Estimates, from a fitted model

# ML-estimated E_g [electronvolts]; ML-estimated optical dielectric constant; ML-estimated bulk modulus [GPa]
SrTbGaS3 is 2.38 6.0 48.4
KGeAs is 0.88 8.9 35.7
rhombohedral KCu2BF2O3 [R32] is 2.97 2.74 47.3
Co2Si0.8Ge0.2O5 is 2.52 4.45 158
Cd0.926Al0.066O0.2016Te0.8064 is 1.27 7.2 46.3
RbTb1.9Nd0.1CuSe4 is 1.58 6.1 48.1
K0.8Tl0.2Cu3S2 is 1.36 7.4 46.2
orthorhombic PdOSe [Pbca] is 0.92 11.1 57